Surrogate-model predictions for real and hypothetical materials (not first-principles results):

crystal & space group & system & method & remark & result \\
\hline
amorphous As0.48Sb0.46Se0.06 & - & - & ML-r2SCAN+D3 & a learned potential made the glass & predicted bandgap energy with band tails omitted 1.08 eV \\
Li7Al9ZnS4O14 & P2/m & - & ML-r2SCAN, quasi-harmonic to first order & - & average linear CTE at 300 K (r2SCAN) 9.2 ×10⁻⁶ K⁻¹ \\
BMnS3Sn & P21/m, no. 11 & - & ML-HSE & - & predicted bandgap 0.54 eV \\
a-La0.7Zr0.3O1.65 deposited on 3C-SiC & - & - & ML-r2SCAN with hybrid band edges & a learned potential made the glass; this method failed a lab check & electron injection barrier 2.85 eV \\
Cu(001)–BaO(110) interface & - & - & ML-r2SCAN+rVV10 & this method failed a lab check & separation work 1.14 J/m^2 \\
MgAs4 & P41212 & C on As's site & ML-r2SCAN with HSE06 band edges & further charges may be stable & transition level ε(0/-) measured from the VBM 0.48 eV \\
CuIrMgZn (1 1 1) surface & F-43m, no. 216 & - & ML-GGA-PBEsol & - & WF 3.95 eV \\
Pt3Te4(0001) deposited on InSiTe3(0001) & - & - & ML-r2SCAN+rVV10 with HSE06 band edges & this method failed a lab check & ΦBn 0.15 eV \\
Zr4ON & P2/m & (113) surface & ML-r2SCAN+rVV10 & - & WF 3.61 eV \\
Cr3Pt on amorphous Al2O3 & - & - & ML-r²SCAN & a learned potential made the glass & W_sep (unrelaxed) 2.06 J/m^2 \\
H5Na3O16Se4 & Imm2, no. 44 & - & ML-r²SCAN & - & heat of formation -1.09 eV atom⁻¹ \\
amorphous Ge0.67Zn0.23Ga0.05Al0.05O1.72 & - & - & ML-r2SCAN+rVV10 & a learned potential made the glass & Young's modulus of elasticity 67 GPa \\
CFO2Rb & P21/m, no. 11 & - & ML-r²SCAN & - & hole effective mass 12.6 m₀ \\
InSnSrZn2 & I4mm, no. 107 & - & ML-r²SCAN & - & Drude plasma energy ħΩ_p 4.74 eV \\
TiS2–monolayer SnS interface & - & - & ML-r2SCAN+rVV10 with HSE06 band edges & this method failed a lab check & ΦBn 1.89 eV \\
AlSb & F-43m & O on Sb's site & ML-HSE & further charges may be stable & transition level ε(0/-) measured from the VBM 0.88 eV \\
Li2SrPbV2O8 & Pc & - & ML-r2SCAN, quasi-harmonic to first order & - & average linear CTE at 300 K (r2SCAN) 14.3 ×10⁻⁶ K⁻¹ \\
P42/mnm CrO2(110) on I4/mmm La2O2Te(102) & - & - & ML-r2SCAN+rVV10 & this method failed a lab check & ideal work of separation (W_sep) 1.32 J/m^2 \\
Hf3Lu4S12 (0001) surface & R-3m, no. 166 & - & ML-RPBE & - & energy of adsorption of CO (GGA-RPBE) -0.15 eV \\
amorphous Al0.77Hf0.13La0.1Ox & - & - & ML-r2SCAN+rVV10 & a learned potential made the glass & volumetric mass density 4.59 g cm⁻³ \\
KNa2NiO2 & I4/mmm, no. 139 & point defect Cl_{O}, under the most favorable growth conditions for the defect & ML-r2SCAN with HSE06 band edges & further charges may be stable & formation energy for EF in the middle of the band gap 2.45 eV \\
CuHf2Rh (3 1 1) surface & P4/mmm, no. 123 & - & ML-r²SCAN & - & adsorption energy E_ads of O at the r2SCAN level -3.10 eV \\
MgS1−xSex (x = 0.8125)/In0.4375Al0.5625As0.875P0.125 heterostructure, pseudomorphic on In0.55Ga0.45As(001) & - & - & ML-HSE06 + SOC & this method failed a lab check & valence band offset Ev(MgS0.1875Se0.8125) − Ev(In0.4375Al0.5625As0.875P0.125) -1.66 eV \\
BrF3KSb (0 1 0) surface & P-1, no. 2 & from the bulk band edges & ML-r²SCAN & - & E_vac − E_VBM 6.39 eV \\